Neural-network predictions for real and hypothetical materials (not simulated directly).

- Sr2Ge (distrontium germanide) in P-4m2, germanium diffusing interstitially, path: the easiest: ML-HSE06 on a learned potential's paths migration barrier 0.72 eV
- CdAl2S4 bilayer: ML-r2SCAN+rVV10 (remark: this method failed a lab check) work of separation 0.307 J/m²
- MgGeO3 in P21/c, Mg migration by the vacancy mechanism, charge: 2, path: the easiest: ML-HSE06 on a learned potential's paths migration barrier 1.49 eV
- CuLaS2 in R-3m: ML-HSE06 hybrid DFT predicted band gap 2.78 eV
- TiSb2/AlGaSb2(001): ML-r2SCAN with HSE06 band edges (remark: this method failed a lab check) electron barrier 0.51 eV
- Hf0.38Y0.37Si0.21Zr0.04Ox glass: ML-r2SCAN meta-GGA (remark: a learned potential made the glass) static dielectric constant 15.6
- film of Na(110) on ilmenite-type MgTiO3(0001): ML-r2SCAN+rVV10 with HSE06 band edges electron barrier 0.59 eV
- CdAs2SeO8 in P-31m: ML-r2SCAN meta-GGA hole mass 2.07 m_e
- Y12SbTe6Se2S3N3 in P2/m: ML-r2SCAN+rVV10 formation energy -1.89 eV per atom
- CdZnS2 in Cm, copper atom occupying a cadmium lattice site: ML-r2SCAN+rVV10 with HSE06 band edges (remark: further charges may be stable) transition level above valence band (0/-1) 1.18 eV
- Hf4ZnC2S(20-21) surface in P-6m2: ML-r2SCAN meta-GGA work function 3.52 eV
- As–Te–Se glass (36 at.% As, 15 at.% Te and 49 at.% Se): an ML model of a learned potential density 4.52 g/cm³
- tetragonal BaTiO3(100) covered by Ni2Si(100): ML-r2SCAN+rVV10 (remark: this method failed a lab check) work of separation 2.01 J/m²
- SnWF5 in C2/c: ML-r2SCAN+U shear modulus 11.9 GPa
- La2RuRh3Ga4 in P-4m2, neutral Ga vacancy, Ga-rich: ML-r2SCAN meta-GGA formation energy 2.41 eV
- ZrO2 covered by Ti3V: ML-r2SCAN meta-GGA (remark: a learned potential made the glass) unrelaxed work of separation 4.65 J/m²